Estimates, from a fitted model

For each compound: ML-estimated Debye temperature Θ_D [K]; ML-estimated coefficient of thermal conductivity [W/m·K]
tetragonal Sn0.9O0.1 (space group I4/mmm, tetragonal) is 160 19
HfPd2Zn is 210 17
LiYSb is 290 10
Fe0.3Ru0.7Sb2 is 330 5.0
F is 160 2.3
lutetium hafnate is 440 1.8
GdZn20Ga2 (space group Fd-3m) is 330 26
Zr5AgP2 is 330 6.6
Mn1.58Co1.42TeO6 is 430 3.1
MnCuSbAs2 is 250 3.6
CrSb0.46As0.54 is 350 10
Ta0.3Mo0.7B2 is 680 47
Na4Cd3Ag5Sb2As3 is 180 0.65
tetragonal Lu2CoPb8 (space group P4/mmm, tetragonal) is 130 14
P5Ir2Si4 is 500 17
PrPdZn is 200 12